Surrogate-model predictions

Calculations on trigonal Ta2N(0001) on cubic NbIr3(111) with surrogate r2SCAN+rVV10 yield a work of separation (WoS) of 6.03 J m-2.
With surrogate r2SCAN+rVV10, we obtain for P63/mmc NiSb(0001) on Fm-3m Co2FeAl(100) a work of separation (WoS) of 3.33 J m-2.
Calculations on hexagonal Mo2GaC(0001) on cubic GeTe(111) with surrogate r2SCAN+rVV10 (remark: this method failed a lab check: work of separation) yield a work of separation (WoS) of 2.65 J m-2.
Calculations on Fm-3m ZrB12(100) on I4/mcm Cr5B3(001) with surrogate r2SCAN+rVV10 yield a work of separation (WoS) of 6.19 J m-2.